1. Pt₄Fe₂HfSb₄ (space group I4̄2m): ML-r2SCAN meta-GGA (remark: without LO-TO splitting) highest-frequency Γ mode without LO–TO splitting 233 cm⁻¹
2. SnBeSb₂ (space group I4̄2d): ML-r2SCAN+rVV10 (remark: without LO-TO splitting) highest-frequency Γ mode without LO–TO splitting 499 cm⁻¹
3. Pb2TmAsO6 (space group C2/c): ML-r2SCANh (remark: without LO-TO splitting) highest-frequency Γ mode without LO–TO splitting 751 cm⁻¹
4. Ac₂LaNa₃S₆ (space group C2/m): ML-r2SCAN+rVV10 (remark: without LO-TO splitting) highest-frequency Γ mode without LO–TO splitting 264 cm⁻¹
5. Ge₂Bi₄TeS₈ (space group C2/m): ML-r2SCAN+rVV10 (remark: without LO-TO splitting) highest-frequency Γ mode without LO–TO splitting 338 cm⁻¹
6. Al₂ScErLa₄O₁₂ (space group Pc): ML-r2SCAN meta-GGA (remark: without LO-TO splitting) highest-frequency Γ mode without LO–TO splitting 711 cm⁻¹
7. Cu₄CoCd₂MgGe₃ (space group I4/mcm): ML-r2SCAN meta-GGA (remark: without LO-TO splitting) highest-frequency Γ mode without LO–TO splitting 285 cm⁻¹
8. C₅H₄AsS₂O₅ (space group P2₁): ML-r2SCAN+rVV10 (remark: without LO-TO splitting) highest-frequency Γ mode without LO–TO splitting 3234 cm⁻¹